Estimates, from a fitted model

Columns: ML-estimated hardness [HV]; ML-estimated volume per atom [Å³/atom]; ML-estimated melting point [K]; ML-estimated bulk modulus B [GPa]
Hf0.24Ta0.76B2, 2464 9.02 3400 304
Ni2.9Ag0.1Sn, 491 13.14 1400 166
Ni1.1Mn1.9Sn, 413 14.58 1300 106
AuGe, 208 18.70 680 95
Hf2.51Ni2Sn0.49, 974 17.08 1800 151
S4 Ti1, 180 21.2 800 21.1
B3 V1, 2438 7.86 2600 238
Ge1 In1 W1 (Cmcm), 553 17.73 1400 136